ML-r2SCAN gives RaPb2TeSe2 (space group P-3m1) (at 300 K) a lattice thermal conductivity without isotope scattering of 0.82 W/(m K).
ML-r2SCAN+D4 gives CsCa3SiAs (space group Pmmn) (temperature: 300) an isotopically pure average lattice thermal conductivity at 300 K (r2SCAN, BTE) of 1.58 W/(m K).
ML-r2SCAN gives Rh3AgSiS7 (space group P63) (at 300 K) a lattice thermal conductivity without isotope scattering of 4.1 W/(m K).
ML-r2SCAN predicts that vanadium palladium selenide (V2Pd3Se8) (space group Pbam) (at 300 K) has a lattice thermal conductivity without isotope scattering of 6.9 W/(m K).
ML-r2SCAN gives NbON (space group I41md) (at 300 K) a lattice thermal conductivity without isotope scattering of 11.3 W/(m K).
ML-r2SCAN gives rubidium platinum oxide (Rb2PtO2) (space group Immm) (temperature: 300) an isotopically pure average lattice thermal conductivity at 300 K (r2SCAN, BTE) of 7.1 W/(m K).
ML-r2SCAN+rVV10 predicts that gallium sulfide (Ga2S3) (space group P6122) has an isotopically pure average lattice thermal conductivity at 300 K (r2SCAN, BTE) of 7.3 W/(m K).
ML-r2SCAN gives W7Te2S12 (space group Cm) an isotopically pure average lattice thermal conductivity at 300 K (r2SCAN, BTE) of 48 W/(m K).